## Na10AgSbH3Br4Cl7 (P1)
ML-r2SCAN+rVV10 shifted to the HSE06 gap results
refractive-index anisotropy at 589 nm: 0.045

## ordered Rb1.5Li0.5CeTe3 (C2/m)
ML-r2SCAN+rVV10 shifted to the HSE06 gap results
refractive-index anisotropy at 589 nm: 0.54

## SrY12SnBi2S28 (P-1)
ML-r2SCAN+rVV10 shifted to the HSE06 gap results
refractive-index anisotropy at 589 nm: 0.203

## C32H16Cl2GeN8 (P-1)
ML-r2SCAN+rVV10 shifted to the HSE06 gap results
refractive-index anisotropy at 589 nm: 1.38

## AlSb(PO4)2(SeO4) (Cc)
ML-r2SCAN shifted to the HSE06 gap results
refractive-index anisotropy at 589 nm: 0.0185

## Zn3SbI3 (Pm)
ML-r2SCAN+rVV10 shifted to the HSE06 gap results
refractive-index anisotropy at 589 nm: 0.087

## Ba3Al2Bi11P12H (R-3)
ML-r2SCAN shifted to the HSE06 gap results
refractive-index anisotropy at 589 nm: 0.37

## magnesium iodide (R-3m)
ML-r2SCAN+rVV10 shifted to the HSE06 gap results
refractive-index anisotropy at 589 nm: 0.030

## Y2TcO4(AsO4) (I-4m2)
ML-r2SCAN+U shifted to the HSE06 gap results
refractive-index anisotropy at 589 nm: 0.166

## KAsH2Cl8 (P42/mmc)
ML-r2SCAN+rVV10 shifted to the HSE06 gap results
refractive-index anisotropy at 589 nm: 0.038

## BaHg2Y6O12 (P-6)
ML-r2SCAN shifted to the HSE06 gap results
refractive-index anisotropy at 589 nm: 0.049

## YAgS2 (Pnma)
ML-r2SCAN+rVV10 shifted to the HSE06 gap results
refractive-index anisotropy at 589 nm: 0.132

## BaCr10O15 (Cmce)
ML-r2SCAN+U shifted to the HSE06 gap results
refractive-index anisotropy at 589 nm: 0.67

## Na2AgGaCl6 (P321)
ML-r2SCAN shifted to the HSE06 gap results
refractive-index anisotropy at 589 nm: 0.0061

## CsPaNbO6 (P1)
ML-r2SCAN shifted to the HSE06 gap results
refractive-index anisotropy at 589 nm: 0.160

## Cu3InBr3F6 (P63/m)
ML-r2SCAN shifted to the HSE06 gap results
refractive-index anisotropy at 589 nm: 0.62

## AgTlPuBr6 (P-31c)
ML-r2SCAN+rVV10 shifted to the HSE06 gap results
refractive-index anisotropy at 589 nm: 0.237

## Ca4H16C7N7O11 (P21/c)
ML-r2SCAN+rVV10 shifted to the HSE06 gap results
refractive-index anisotropy at 589 nm: 0.187

## Ca2NbN3 (Cmce)
ML-r2SCAN shifted to the HSE06 gap results
refractive-index anisotropy at 589 nm: 0.130

## La4Mn3O9 (Pnma)
ML-r2SCAN+U shifted to the HSE06 gap results
refractive-index anisotropy at 589 nm: 0.041

## Zn2MnSiO6 (P21)
ML-r2SCAN+U shifted to the HSE06 gap results
refractive-index anisotropy at 589 nm: 0.111

## CsBrCaF4 (Cmcm)
ML-r2SCAN shifted to the HSE06 gap results
refractive-index anisotropy at 589 nm: 0.252

## Ce2H2IBr3 (P3m1)
ML-r2SCAN+rVV10 shifted to the HSE06 gap results
refractive-index anisotropy at 589 nm: 0.066

## ISF (Pnma)
ML-r2SCAN+rVV10 shifted to the HSE06 gap results
refractive-index anisotropy at 589 nm: 1.19